Estimated by a model fitted to DFT

With estimated r2SCAN+rVV10, we obtain for a tetragonal Hf2Ge(112)/cubic TiRu(100) junction an interfacial work of separation of 4.66 J m-2.
With estimated r2SCAN+rVV10, we obtain for an orthorhombic Nb2B3(010)/cubic SrTe(100) junction (remark: this method failed a lab check: work of separation) an interfacial work of separation of 1.16 J m-2.
Calculations on a cubic ZrOS(100)/orthorhombic SrHfO3(101) junction with estimated r2SCAN+rVV10 yield an interfacial work of separation of 2.3 J m-2.
With estimated r2SCAN+rVV10, we obtain for a cubic Al(111)/cubic Rh(111) junction an interfacial work of separation of 4.84 J m-2.
With estimated r2SCAN+rVV10, we obtain for a cubic LaSb(100)/orthorhombic Na2PtO2(010) junction (remark: this method failed a lab check: work of separation) an interfacial work of separation of 0.92 J m-2.
Calculations on a rhombohedral PtCoO2(01-12)/tetragonal Fe2B(101) junction with estimated r2SCAN+rVV10 yield an interfacial work of separation of 3.06 J m-2.
Calculations on a cubic YNiBi(110)/tetragonal SmSF(001) junction with estimated r2SCAN+rVV10 yield an interfacial work of separation of 1.24 J m-2.
With estimated r2SCAN+rVV10, we obtain for a hexagonal Cr2AlC(0001)/TiSi2(001) [Fddd] junction an interfacial work of separation of 5.43 J m-2.